| compound | method | remark | result |
|---|---|---|---|
| In0.5625Ga0.4375As/In0.1875Al0.8125As0.5Sb0.5 on InP(001) | ML-HSE06+SOC | this method failed a lab check | valence band offset ΔEv (positive if lower in In0.1875Al0.8125As0.5Sb0.5) -0.10 eV |
| GaAs/Si heterojunction on a (001) Si0.59Ge0.41 substrate | ML-HSE06+SOC | this method failed a lab check | valence band offset ΔEv (positive if lower in Si) 0.33 eV |
| ZnSeTe (Te content 62.5%)/InAlAs (In content 87.5%) heterojunction on a (110) ZnTe substrate | ML-HSE06+SOC | this method failed a lab check | valence band offset ΔEv (positive if lower in In0.875Al0.125As) -0.22 eV |
| In0.75Al0.25P/In0.0625Al0.1875Ga0.75As on Si0.25Ge0.75(001) | ML-HSE06+SOC | this method failed a lab check | valence band offset ΔEv (positive if lower in In0.0625Al0.1875Ga0.75As) -0.43 eV |
| In0.6875Al0.3125As/InP on Ge(110) | ML-HSE06+SOC | this method failed a lab check | valence band offset ΔEv (positive if lower in InP) 0.39 eV |
| InGaAs (In content 18.75%)/In0.25Al0.125Ga0.625As heterojunction on a (110) InAs substrate | ML-HSE06+SOC | this method failed a lab check | valence band offset ΔEv (positive if lower in In0.25Al0.125Ga0.625As) 0.08 eV |
| HgZnSe (Hg content 68.75%)/ZnTe heterojunction on a (110) CdSe0.75Te0.25 substrate | ML-HSE06+SOC | this method failed a lab check | valence band offset ΔEv (positive if lower in ZnTe) -0.23 eV |
| In0.375Ga0.625As0.5625P0.4375/AlAsP (P content 6.25%) heterojunction on a (001) GaAs substrate | ML-HSE06+SOC | this method failed a lab check | valence band offset ΔEv (positive if lower in AlAs0.9375P0.0625) 0.48 eV |
| In0.1875Ga0.8125As0.5625P0.4375/AlAsP (P content 25%) heterojunction on a (001) GaAs0.375Sb0.625 substrate | ML-HSE06+SOC | this method failed a lab check | valence band offset ΔEv (positive if lower in AlAs0.75P0.25) 0.45 eV |
| Hg0.5Zn0.5Se0.5Te0.5/GaSb heterojunction on a (110) AlAs0.625Sb0.375 substrate | ML-HSE06+SOC | this method failed a lab check | valence band offset ΔEv (positive if lower in GaSb) -0.77 eV |
| ZnMgSe (Zn content 75%)/AlAs heterojunction on a (001) Al0.875Ga0.125As substrate | ML-HSE06+SOC | this method failed a lab check | valence band offset ΔEv (positive if lower in AlAs) -0.67 eV |
| In0.375Ga0.625As0.8125Sb0.1875/In0.25Al0.75As on GaSb(001) | ML-HSE06+SOC | this method failed a lab check | valence band offset ΔEv (positive if lower in In0.25Al0.75As) 0.44 eV |
| GaP/GaAsP (P content 75%) heterojunction on a (001) Zn0.3125Mg0.6875S substrate | ML-HSE06+SOC | this method failed a lab check | valence band offset ΔEv (positive if lower in GaAs0.25P0.75) -0.12 eV |
| In0.4375Al0.1875Ga0.375As/InGaP (In content 12.5%) heterojunction on a (001) AlAs substrate | ML-HSE06+SOC | this method failed a lab check | valence band offset ΔEv (positive if lower in In0.125Ga0.875P) 0.34 eV |
| In0.1875Ga0.8125As0.6875Sb0.3125/In0.5Al0.5P0.4375Sb0.5625 heterojunction on a (110) AlSb substrate | ML-HSE06+SOC | this method failed a lab check | valence band offset ΔEv (positive if lower in In0.5Al0.5P0.4375Sb0.5625) 0.30 eV |
| GaAsP (P content 18.75%)/In0.3125Al0.6875As0.25P0.75 heterojunction on a (001) GaAs substrate | ML-HSE06+SOC | this method failed a lab check | valence band offset ΔEv (positive if lower in In0.3125Al0.6875As0.25P0.75) 0.63 eV |
| ZnSe/Al0.1875Ga0.8125P0.5Sb0.5 on GaAs(001) | ML-HSE06+SOC | this method failed a lab check | valence band offset ΔEv (positive if lower in Al0.1875Ga0.8125P0.5Sb0.5) -1.27 eV |
| Si0.28125Ge0.71875/Al0.4375Ga0.5625As on Ge(001) | ML-HSE06+SOC | this method failed a lab check | valence band offset ΔEv (positive if lower in Al0.4375Ga0.5625As) 0.62 eV |
| HgMgTe (Hg content 68.75%)/CdMgTe (Cd content 75%) heterojunction on a (001) CdSe0.625Te0.375 substrate | ML-HSE06+SOC | this method failed a lab check | valence band offset ΔEv (positive if lower in Cd0.75Mg0.25Te) 0.33 eV |
| In0.5625Ga0.4375As0.0625P0.9375/Sn on GaAs(110) | ML-HSE06+SOC | this method failed a lab check | valence band offset ΔEv (positive if lower in Sn) -1.09 eV |
| In0.8125Al0.1875As0.0625P0.9375/InP heterojunction on a (110) GaAs substrate | ML-HSE06+SOC | this method failed a lab check | valence band offset ΔEv (positive if lower in InP) -0.13 eV |
| In0.625Ga0.375As0.4375P0.5625/CdMgSe (Cd content 31.25%) heterojunction on a (001) InP substrate | ML-HSE06+SOC | this method failed a lab check | valence band offset ΔEv (positive if lower in Cd0.3125Mg0.6875Se) 1.19 eV |
| In0.4375Ga0.5625As0.625P0.375/Hg0.625Cd0.375S0.875Se0.125 heterojunction on a (110) GaAs substrate | ML-HSE06+SOC | this method failed a lab check | valence band offset ΔEv (positive if lower in Hg0.625Cd0.375S0.875Se0.125) 0.49 eV |
| ZnMgS (Zn content 18.75%)/Zn0.125Mg0.875S0.875Se0.125 heterojunction on a (001) Si0.59Ge0.41 substrate | ML-HSE06+SOC | this method failed a lab check | valence band offset ΔEv (positive if lower in Zn0.125Mg0.875S0.875Se0.125) -0.15 eV |
| GaPSb (Sb content 31.25%)/Al0.25Ga0.75As0.625Sb0.375 heterojunction on a (001) GaAs substrate | ML-HSE06+SOC | this method failed a lab check | valence band offset ΔEv (positive if lower in Al0.25Ga0.75As0.625Sb0.375) -0.24 eV |
| ZnSSe (Se content 81.25%)/Si heterojunction on a (001) Si substrate | ML-HSE06+SOC | this method failed a lab check | valence band offset ΔEv (positive if lower in Si) -0.58 eV |
| ZnMgTe (Zn content 37.5%)/MgSeTe (Te content 25%) heterojunction on a (001) ZnTe substrate | ML-HSE06+SOC | this method failed a lab check | valence band offset ΔEv (positive if lower in MgSe0.75Te0.25) 0.84 eV |
| InAlN (In content 18.75%)/AlGaN (Al content 12.5%) heterojunction on a (10−10) GaN substrate | ML-HSE06+SOC | this method failed a lab check | valence band offset ΔEv (positive if lower in Al0.125Ga0.875N) -0.27 eV |
| Al0.8125Ga0.1875As0.5P0.5/In0.125Al0.75Ga0.125P0.8125Sb0.1875 on GaAs0.1875P0.8125(001) | ML-HSE06+SOC | this method failed a lab check | valence band offset ΔEv (positive if lower in In0.125Al0.75Ga0.125P0.8125Sb0.1875) -0.40 eV |
| GaSb/InAlP (In content 75%) heterojunction on a (001) InP substrate | ML-HSE06+SOC | this method failed a lab check | valence band offset ΔEv (positive if lower in In0.75Al0.25P) 1.32 eV |
| In0.125Al0.8125Ga0.0625As0.125P0.875/AlAsSb (Sb content 18.75%) heterojunction on a (001) GaAs substrate | ML-HSE06+SOC | this method failed a lab check | valence band offset ΔEv (positive if lower in AlAs0.8125Sb0.1875) -0.63 eV |
| AlAs0.875P0.125/In0.875Ga0.125P on InP(110) | ML-HSE06+SOC | this method failed a lab check | valence band offset ΔEv (positive if lower in In0.875Ga0.125P) 0.02 eV |